BaSO4 (No. 63), (010) facet
functional: ML-DFT (r2SCAN)
surface energy γ: 0.32 J m-2

SnHgS (No. 156), (11-20) facet
functional: ML-r²SCAN+rVV10
surface energy γ: 0.34 J m-2

Mg7Pt4La3 (No. 12), (510) facet
functional: ML-r²SCAN+rVV10
surface energy γ: 1.11 J m-2

Zn9Ti2Y (No. 166), (0001) facet
functional: ML-DFT (r2SCAN)
surface energy γ: 1.45 J m-2

Fe5GeB (Pmm2), (011) surface
functional: ML-DFT (r2SCAN)
surface energy γ: 1.95 J m-2

Be2LuSi2N5 (Cc), (010) surface
functional: ML-DFT (r2SCAN)
surface energy γ: 2.01 J m-2

Co3Sn8Sb2Rh6 (No. 146), (2-1-13) facet
functional: ML-DFT (r2SCAN)
surface energy γ: 1.14 J m-2

NbSi (Pnma), (211) surface
functional: ML-DFT (r2SCAN)
surface energy γ: 1.61 J m-2

Cd8Ag16Si7CSe24S8 (No. 8), (001) facet
functional: ML-DFT (r2SCAN)
surface energy γ: 0.30 J m-2

HgRb3Cl5 (No. 140), (211) facet
functional: ML-r²SCAN+rVV10
surface energy γ: 0.28 J m-2

ErOsGa3 (P2/m), (10-1) surface
functional: ML-DFT (r2SCAN)
surface energy γ: 1.38 J m-2

AgPb2Cl (No. 166), (01-12) facet
functional: ML-r²SCAN+rVV10
surface energy γ: 0.40 J m-2